Estimates for ideal, clean interfaces

surrogate r2SCAN+rVV10 run on Be(0001) [P6₃/mmc] on a Ti₄O₅(100) [I4/m] substrate finished: work of separation per unit area = 2.56 J m-2
surrogate r2SCAN+rVV10 run on Y₃Ge₅(011) [Fdd2] on a SrHg(110) [Pm3̄m] substrate finished: work of separation per unit area = 1.73 J m-2
surrogate r2SCAN+rVV10 run on Fd-3m SrPd2(111) on Pnma LaFeO3(110) (remark: this method failed a lab check: work of separation) finished: work of separation per unit area = 1.93 J m-2
surrogate r2SCAN+rVV10 run on Fdd2 Y3Ge5(011) on Cmcm TiSi2(010) finished: work of separation per unit area = 2.25 J m-2
surrogate r2SCAN+rVV10 run on HfTe₃(001) [P2₁/m] on a HgCdTe₂(100) [P4̄m2] [zincblende (110)] substrate (remark: this method failed a lab check: work of separation) finished: work of separation per unit area = 0.23 J m-2
surrogate r2SCAN+rVV10 run on CoGe₂(110) [Cmce] on a Zr₃Te(101) [I4̄] substrate finished: work of separation per unit area = 3.06 J m-2
surrogate r2SCAN+rVV10 run on LaB₆(111) [Pm3̄m] on a Pt₂B(101̄0) [P6₃/mmc] substrate finished: work of separation per unit area = 2.43 J m-2
surrogate r2SCAN+rVV10 run on P63/mmc Co(0001) on P3121 Te(10-10) (remark: this method failed a lab check: work of separation) finished: work of separation per unit area = 2.01 J m-2
surrogate r2SCAN+rVV10 run on Fm-3m YH2(111) on P-43m Cu3VS4(110) (remark: this method failed a lab check: work of separation) finished: work of separation per unit area = 1.11 J m-2
surrogate r2SCAN+rVV10 run on ZnRh₂O₄(100) [Fd3̄m] on a SrHfO₃(010) [Pnma] substrate finished: work of separation per unit area = 2.31 J m-2
surrogate r2SCAN+rVV10 run on TmTl(100) [Pm3̄m] on a NiSb(101̄0) [P6₃/mmc] substrate finished: work of separation per unit area = 2.55 J m-2
surrogate r2SCAN+rVV10 run on Fe(110) [Im3̄m] on a HfN(100) [Fm3̄m] substrate finished: work of separation per unit area = 3.07 J m-2
surrogate r2SCAN+rVV10 run on LaCrO₃(100) [Pnma] on a Bi₂GeO₅(100) [Cmc2₁] substrate finished: work of separation per unit area = 2.19 J m-2
surrogate r2SCAN+rVV10 run on La₂SiO₅(100) [P2₁/c] on a TaON(100) [P2₁/c] substrate finished: work of separation per unit area = 1.28 J m-2
surrogate r2SCAN+rVV10 run on Ti₅Si₃(0001) [P6₃/mcm] on a SnS₂(0001) [P3̄m1] substrate (remark: this method failed a lab check: work of separation) finished: work of separation per unit area = 3.89 J m-2
surrogate r2SCAN+rVV10 run on InBi(001) [P4/nmm] on a Co(0001) [P6₃/mmc] substrate finished: work of separation per unit area = 1.19 J m-2
surrogate r2SCAN+rVV10 run on NbP(001) [I4₁md] on a CoF₂(110) [P4₂/mnm] substrate (remark: this method failed a lab check: work of separation) finished: work of separation per unit area = 2.1 J m-2
surrogate r2SCAN+rVV10 run on Ti₂GaC(0001) [P6₃/mmc] on a Hf₅Al₃N(0001) [P6₃/mcm] substrate finished: work of separation per unit area = 4.1 J m-2
surrogate r2SCAN+rVV10 run on Pd(100) [Fm3̄m] on a KNbO₃(100) [Amm2] substrate (remark: this method failed a lab check: work of separation) finished: work of separation per unit area = 0.53 J m-2
surrogate r2SCAN+rVV10 run on ScB₂(112̄0) [P6/mmm] on a HfTe₃(001) [P2₁/m] substrate finished: work of separation per unit area = 1.15 J m-2
surrogate r2SCAN+rVV10 run on NbB₂(0001) [P6/mmm] on a Cu₂O(111) [Pn3̄m] substrate (remark: this method failed a lab check: work of separation) finished: work of separation per unit area = 4.1 J m-2
surrogate r2SCAN+rVV10 run on ScAl₃(110) [Pm3̄m] on a LiPd(0001) [P6̄m2] substrate finished: work of separation per unit area = 3.36 J m-2
surrogate r2SCAN+rVV10 run on LaBi(100) [Fm3̄m] on a TaTe₄(100) [P4/mcc] substrate finished: work of separation per unit area = 0.68 J m-2
surrogate r2SCAN+rVV10 run on P41212 Ti5Si4(101) on P4132 Mo3Al2C(100) finished: work of separation per unit area = 4.82 J m-2